Values estimated by a neural network for possibly hypothetical materials:

The (210) surface plane of CaIrSi₃ (#223) was studied in an ML model of the study of adsorption in HSE06 (starting from r2SCAN's structures), where its HSE06 adsorption energy of S equals -1.9 eV.